Machine-learning estimates, not calculations

| crystal | case | theory | E_bind for Fermi level at the conduction band minimum (energy cost of separating the pair) [eV] |
|---|---|---|---|
| 4H-SiC | Lu-for-Si substitution complexed with a vanadium-for-Si substitution | surrogate HSE | -0.39 |